Within ML-r2SCAN, Co3Cu4Pt3Sc10 (No. 55) is found to have a shear modulus of 47 GPa.

a-SiO2/a-HfO2 (oxide layer: 75% W + 25% Tc) was studied in ML-r2SCAN (remark: a learned potential made the glass; this method failed a lab check; the HfO2 is largely crystalline), where its threshold shift equals -0.22 V.

La4RhPS2 (P-1) was studied in ML-r2SCAN, where its resistivity at 300 K equals 122 μΩ cm.

Within an ML model of a learned potential, Si0.9Al0.05Ti0.05O1.01N0.64 glass is found to have a density of 2.7 g/cm³.

Within ML-r2SCAN, Hf0.83Mg0.17O0.79N0.7 glass (remark: a learned potential made the glass) is found to have a static dielectric constant of 23.

Within ML-r2SCAN with HSE06 band edges, a zirconium-for-terbium substitution in CuSe7SiTb3 (No. 173) (remark: further charges may be stable; 4f levels left out) is found to have a transition level above valence band (+1/0) of 1.6 eV.

The (001) face of O8Zn2Zr3 (No. 31) was studied in ML-r2SCAN, where its surface energy equals 1.1 J/m2.

As56Te31S13 glass (at.%) was studied in an ML model of a learned potential, where its density equals 4.8 g/cm³.

Within ML-r2SCAN+rVV10 with HSE06 band edges, the interface between Pb(111) and rock salt-type LiF(110) is found to have an electron barrier of 5.9 eV.

AuCs2CuSe2 (No. 12) was studied in ML-HSE06, where its estimated band gap equals 2.5 eV.

Within ML-HSE06 + spin-orbit coupling, the junction between Hg0.625Mg0.375Se and Hg0.6875Mg0.3125Se, pseudomorphic on GaSb(001) (remark: this method failed a lab check) is found to have a hole barrier from the first layer into the second of -0.1 eV.

GaN5NaScZr2 (No. 160) was studied in ML-r2SCAN, where its bulk modulus equals 158 GPa.

AlP4Si4 (No. 1) was studied in ML-r2SCAN, where its bulk modulus equals 77 GPa.

One chlorine and one thulium atom with their lattice sites swapped in TmO2H2Cl (No. 11) (charge: 0) was studied in ML-r2SCAN, where its energy to exchange two nearby atoms equals 8.6 eV.

Within ML-HSE06, interstitial H in K2TeI6 (P21/c) (remark: further charges may be stable) is found to have a transition level above valence band (+1/0) of 1.2 eV.

Within ML-r2SCAN+rVV10, Ge4S3Te (No. 160) is found to have a mean linear thermal expansion at 300 K of 13 ppm/K.

Within ML-r2SCAN+rVV10, KGaTe2 (C2/m) is found to have an estimated band gap of 1.2 eV.

Pa2O3F3 (R-3m) was studied in ML-r2SCAN, where its plasma frequency equals 1.1 eV.

Within ML-r2SCAN with HSE06 band edges, a Nb3Sb contact on diamond(111) (remark: this method failed a lab check) is found to have an electron barrier of 4.0 eV.

(B2O3)0.408(HfO2)0.507(MgO)0.085 glass was studied in ML-r2SCAN+rVV10 (remark: a learned potential made the glass), where its density equals 5.2 g/cm³.

Within ML-HSE06 + spin-orbit coupling, the junction between In0.8125Ga0.1875As and In0.75Al0.25As, pseudomorphic on In0.25Al0.75Sb(001) (remark: this method failed a lab check) is found to have a hole barrier from the first layer into the second of 0.1 eV.

Fm-3m MgO(100) on Ibam SiSe2(010) was studied in ML-r2SCAN+rVV10 with HSE06 band edges, where its valence offset (film less substrate) equals 0.1 eV.

CdKTe3Y (No. 63) was studied in ML-r2SCAN+rVV10, without spin-orbit coupling, averaged at 300 K, over all directions, where its mean hole mass equals 0.5 mₑ.

Within ML-r2SCAN+rVV10 with HSE06 band edges, a MgS(100)/BaSiN2(010) junction is found to have a valence offset (film less substrate) of -2.9 eV.